Rough figures, taken from calculations and perturbed at random.

System: Te in place of Ge or Si at the interface of Si0.75Ge0.25 on Si(001) (1.69×10¹⁴ per cm²) (remark: the alloy is an ordered stand-in); functional: approximate DFT-HSE06; E(solute at interface) − E(solute in bulk Si<sub>0.75</sub>Ge<sub>0.25</sub>): -0.04 eV.
With the approximate r²SCAN (VASP, relaxed) functional, the segregation energy with respect to a bulk site for Ga for Si in plane 3 (site 1, with 4 Si as neighbours) at a contact of amorphous Ti0.50Si0.50 on Si, sample 7 works out to about -0.95 eV.
Within the approximate DFT-HSE06 approximation, the binding energy for neutral pair from neutral constituents (energy released on pairing) for a pair made of a Be atom occupying a Ga lattice site and a N atom occupying an O lattice site in beta-Ga<sub>2</sub>O<sub>3</sub> (#12) takes the value 0.86 eV.
System: Al on Hf's site next to Ta on Hf's site in HfO2 (Pca21) (remark: some electrons of Al_Hf–Ta_Hf(-6) may be the host's own; Al_Hf–Ta_Hf(-6) may not be converged; some electrons of Ta_Hf(-5) may be the host's own; Ta_Hf(-5) may not be converged); functional: approximate PBE0; binding energy for Al<sub>Hf</sub><sup>1-</sup> + Ta<sub>Hf</sub><sup>5-</sup> → (Al<sub>Hf</sub>–Ta<sub>Hf</sub>)<sup>6-</sup> (energy released on pairing): about -0.49 eV.
The Q (diffusion) for diffusion of Ir-site Al via Ir vacancies in fcc Ir, according to approximate DFT-r2SCAN, is 3.98 eV.
Approximate DFT-HSE06 predicts the (3+/2+) level's depth below the conduction band minimum for a pair made of a Si atom occupying a Hf lattice site and Cu in an interstitial position in monoclinic HfO<sub>2</sub> (#14) to be about 4.81 eV.
System: the trigonal La<sub>2</sub>O<sub>3</sub> (0001)/Bi<sub>4</sub>Si<sub>3</sub>O<sub>12</sub> (110) interface; functional: approximate r²SCAN+rVV10 with HSE06 band edges; barrier height for electrons going from Bi<sub>4</sub>Si<sub>3</sub>O<sub>12</sub> to La<sub>2</sub>O<sub>3</sub>: about 0.93 eV.
